The following values are all machine-learning estimates of the named functional's results, rather than calculations or measurements. Some random noise has been added.

The binding energy of the complex (energy released on pairing) for neutral defects for a Fe interstitial complexed with an Al substitutional in diamond-cubic Ge, according to ML-predicted HSE, is 1.1 eV.
When a gallium atom occupying a lanthanum lattice site complexed with sodium in an interstitial position (Ga_La–Naᵢ) in rhombohedral LaAlO₃ (No. 167) is treated with ML-predicted HSE, the complex binding energy (neutral defects, positive if bound) is 3.3 eV.
We report the ML-predicted r²SCAN best-site segregation energy for the Zn-on-Si substitution where Pd meets Si(110) (remark: an idealized interface) as -1.8 eV.
Turning to the Os(0001)/C-terminated WC(0001) boundary decorated with 1/2 ML of Mg (remark: this method has passed no lab check, and failed one on pairs that react), the ML-predicted r²SCAN+rVV10 relaxed work of separation (impurity left on the energetically preferred surface) amounts to about 2.6 J/m^2.
System: interstitial F next to interstitial Pd in h-BN (P63/mmc); functional: ML-predicted HSE; binding energy (positive if they attract) (between neutral defects): 3.49 eV.
The dopant segregation energy (positive if the dopant prefers the semiconductor interior to every interface site) that ML-predicted r²SCAN assigns to substitutional Ga where Yb3Ge5 (AlB2 type with ordered vacancies) meets Ge(001) (remark: an idealized interface) is -0.58 eV.
